Formula	Symmetry	Case	Method	Remark	Result
TiNO4·H2O	P-1	-	ML-r2SCAN+U and HSE06	-	static permittivity 9.6
CaIrSi2	Cmcm	-	ML-r²SCAN	-	energy of formation -0.78 eV per atom
amorphous Ta67Pb23Ti6Te4 oxide	-	-	ML-r2SCAN+rVV10	a learned potential made the glass	formation energy -2.73 eV/atom
MgZrIr	Pnma	(001) slab	an ML model of the study of adsorption in HSE06+D4 (starting from r2SCAN's structures)	-	adsorption energy of S by HSE06+D4 -2.73 eV
Mg0.3125Cd0.0625Zn0.625O/Cd0.1875Zn0.8125O on ZnO(0001)	-	-	ML-HSE06+SOC	this method failed a lab check	hole barrier from the first layer into the second -0.32 eV
PtSrMg4N4	P2_1/c	-	ML-r²SCAN	-	shear modulus 59 GPa
Ba7YF17	F-43m	-	ML-r²SCAN	-	electronic permittivity by r2SCAN 2.28
Cu4IrRuO10	Pm	-	ML-r²SCAN	-	energy of formation -0.72 eV per atom
amorphous Ga–Ta–Si–S (20 at.% Ga, 16 at.% Ta, 44 at.% Si and 20 at.% S)	-	-	ML-r2SCAN with HSE06's shift	a learned potential made the glass; this method failed a lab check	predicted Tauc gap 1.59 eV
RhPd3	Pm-3m	Rh–Pd antisite pair, charge: 0	ML-r²SCAN	-	energy to exchange two nearby atoms 0.16 eV
Y3Si25Se11	Cm	(111) slab	ML-r²SCAN	-	work function 4.49 eV
Li2Cu2ThSe4	C2/m	neutral Cu vacancy, Cu-rich	ML-r²SCAN	-	defect formation energy 0.37 eV
Cmcm Pd3Te2(110) on P-3m1 Mg3Sb2(10-11)	-	-	ML-r2SCAN+rVV10 with HSE06 band edges	this method failed a lab check	electron barrier 0.45 eV
amorphous Si0.75Al0.25Ox	-	-	ML-r2SCAN+rVV10	a learned potential made the glass	density 2.32 g/cm³
CsRb2Ag3Bi2	R-3m	(0001) slab	ML-r²SCAN	-	ionization potential 2.72 eV
Cu (001)/CaZrO3 (001) interface	-	-	ML-r2SCAN+rVV10	this method failed a lab check	work of separation 1.19 J/m²
PrHgW2O8	P-1	(001) slab	ML-r2SCAN+rVV10	4f levels left out	ionization potential 7.32 eV
CaZrO3	R3c	-	ML-r²SCAN	-	mean linear thermal expansion at 300 K 7.6 ppm/K
amorphous SiSnWInOx (Si:Sn:W:In = 76:13:6:5)	-	-	ML-r2SCAN+rVV10	a learned potential made the glass	density 3.15 g/cm³
interface of InxAl1−xAs (x = 0.1875) with InxGa1−xAs (x = 0.6875), (001) orientation, at the in-plane lattice constant of GaAs	-	-	ML-HSE06+SOC	this method failed a lab check	electron barrier from the first layer into the second -0.70 eV
germanium oxide (GeO2)	C2/c	(20-1) slab	ML-r2SCAN+rVV10	-	ionization potential 8.48 eV
LuTaCu4I2O5	P2_1/c	-	ML-r²SCAN	-	mean electron mass 0.74 electron masses
TiSi2 (010) (Cmcm)/MgTiO3 (01-12)	-	-	ML-r2SCAN+rVV10	this method failed a lab check	work of separation 1.82 J/m²
hexagonal perovskite Ba5Ta4O15	-	H at an interstitial site, under the most favorable growth conditions for the defect	ML-r2SCAN with HSE06 band edges	further charges may be stable	formation energy with Fermi level in mid gap 0.07 eV